Machine-learning estimates, not calculations

{"compound": "Lu (0001)/YZn (100) stack", "method": "ML-predicted r2SCAN+rVV10", "ideal work of separation [J m-2]": 2.72}
{"compound": "P-3m1 TiTe2(0001) on Pm-3m LaSn3(100)", "method": "ML-predicted r2SCAN+rVV10", "ideal work of separation [J m-2]": 1.1}
{"compound": "Be (0001)/Zn2SnO4 (011) [spinel (111)] stack", "method": "ML-predicted r2SCAN+rVV10", "remark": "this method failed a lab check: work of separation", "ideal work of separation [J m-2]": 3.06}
{"compound": "Pd4S (001)/Nb3Al2C (100) stack", "method": "ML-predicted r2SCAN+rVV10", "ideal work of separation [J m-2]": 4.98}
{"compound": "Cd (0001)/V2O5 (001) stack", "method": "ML-predicted r2SCAN+rVV10", "remark": "this method failed a lab check: work of separation", "ideal work of separation [J m-2]": 0.86}
{"compound": "Ho (0001)/RbErS2 (10-14) stack", "method": "ML-predicted r2SCAN+rVV10", "remark": "this method failed a lab check: work of separation", "ideal work of separation [J m-2]": 1.26}
{"compound": "PrMg (100)/Pt (111) stack", "method": "ML-predicted r2SCAN+rVV10", "ideal work of separation [J m-2]": 4.42}
{"compound": "Pt2Si3 (10-10)/SrO (100) stack", "method": "ML-predicted r2SCAN+rVV10", "remark": "this method failed a lab check: work of separation", "ideal work of separation [J m-2]": 1.16}
{"compound": "VTc (111)/AlNbO4 (001) stack", "method": "ML-predicted r2SCAN+rVV10", "remark": "this method failed a lab check: work of separation", "ideal work of separation [J m-2]": 1.57}
{"compound": "Rh2S3 (100)/LiAlSi (100) stack", "method": "ML-predicted r2SCAN+rVV10", "ideal work of separation [J m-2]": 2.6}
{"compound": "ThRh3 (100)/Th (111) stack", "method": "ML-predicted r2SCAN+rVV10", "ideal work of separation [J m-2]": 5}
{"compound": "R-3m As(0001) on C2/c LuNbO4(110)", "method": "ML-predicted r2SCAN+rVV10", "remark": "this method failed a lab check: work of separation", "ideal work of separation [J m-2]": 0.46}
{"compound": "BeO (11-20)/BiF3 (100) stack", "method": "ML-predicted r2SCAN+rVV10", "ideal work of separation [J m-2]": 1.1}
{"compound": "PtSi (101)/Ga2Te5 (101) stack", "method": "ML-predicted r2SCAN+rVV10", "remark": "this method failed a lab check: work of separation", "ideal work of separation [J m-2]": 1.24}
{"compound": "YPt3 (100)/BaTe3 (001) stack", "method": "ML-predicted r2SCAN+rVV10", "remark": "this method failed a lab check: work of separation", "ideal work of separation [J m-2]": 2.27}
{"compound": "Ti (0001)/NiSb (0001) stack", "method": "ML-predicted r2SCAN+rVV10", "ideal work of separation [J m-2]": 4.36}
{"compound": "NdHg (100)/TaO2 (100) stack", "method": "ML-predicted r2SCAN+rVV10", "ideal work of separation [J m-2]": 2.1}
{"compound": "Ni3Se2 (01-12)/Pt2Si3 (0001) stack", "method": "ML-predicted r2SCAN+rVV10", "ideal work of separation [J m-2]": 1.02}
{"compound": "ZrSi (001)/SrIn2P2 (0001) stack", "method": "ML-predicted r2SCAN+rVV10", "remark": "this method failed a lab check: work of separation", "ideal work of separation [J m-2]": 1.96}
{"compound": "CuAl (001)/HfH2 (112) stack", "method": "ML-predicted r2SCAN+rVV10", "ideal work of separation [J m-2]": 2.47}
{"compound": "Zr (0001)/Y5Ge3 (10-10) stack", "method": "ML-predicted r2SCAN+rVV10", "ideal work of separation [J m-2]": 2.91}
{"compound": "Pnma SrNbO3(010) on Pnma IrGe(001)", "method": "ML-predicted r2SCAN+rVV10", "ideal work of separation [J m-2]": 1.86}
{"compound": "hexagonal MoTe2 (0001)/Ba2PCl (0001) stack", "method": "ML-predicted r2SCAN+rVV10", "ideal work of separation [J m-2]": 0.16}
{"compound": "Fm-3m La(111) on I4/mmm WSi2(001)", "method": "ML-predicted r2SCAN+rVV10", "ideal work of separation [J m-2]": 3.5}
{"compound": "RhTe (10-10)/CaSe (100) stack", "method": "ML-predicted r2SCAN+rVV10", "remark": "this method failed a lab check: work of separation", "ideal work of separation [J m-2]": 0.3}
{"compound": "TaTe2 (20-1)/Bi3Se4 (0001) stack", "method": "ML-predicted r2SCAN+rVV10", "ideal work of separation [J m-2]": 0.26}
{"compound": "P4/mmm NbRu(101) on Fm-3m LaBi(100)", "method": "ML-predicted r2SCAN+rVV10", "ideal work of separation [J m-2]": 2.23}
{"compound": "Cmcm Pd3S(001) on Fm-3m KF(100)", "method": "ML-predicted r2SCAN+rVV10", "remark": "this method failed a lab check: work of separation", "ideal work of separation [J m-2]": 0.49}
{"compound": "Ni(001) on ZrSi2(001) (C49 structure)", "method": "ML-predicted r2SCAN+rVV10", "remark": "this method has passed no lab check, and failed one on pairs that react", "ideal work of separation [J m-2]": 4.41}
{"compound": "TaO2 (100)/V3Sb (110) stack", "method": "ML-predicted r2SCAN+rVV10", "ideal work of separation [J m-2]": 3.08}
{"compound": "YbIn (100)/NiSb (10-10) stack", "method": "ML-predicted r2SCAN+rVV10", "ideal work of separation [J m-2]": 2}
{"compound": "TiAlN2 (001) [rock salt (100)]/BiInO3 (110) stack", "method": "ML-predicted r2SCAN+rVV10", "remark": "this method failed a lab check: work of separation", "ideal work of separation [J m-2]": 1.67}